BeGaAsO in P6₃mc, hexagonal | ML-r²SCAN + SOC | r²SCAN bandgap including SOC: 1.38 eV
In0.375Ga0.625As/AlAs on In0.9375Ga0.0625As(001) | ML-HSE06 + SOC | predicted energy gap of In₀.₃₇₅Ga₀.₆₂₅As: 0.303 eV
Li₂GeTe₃ in Imm2, orthorhombic | ML-r²SCAN+rVV10 | phonon contribution to the Helmholtz free energy (T = 600 K): -185 meV/atom
amorphous Pt48Al36H16 at 1.886 g/cm³ | ML-r²SCAN+rVV10 (remark: a learned potential made the glass; the potential biases the coordination) | average CN: 6.7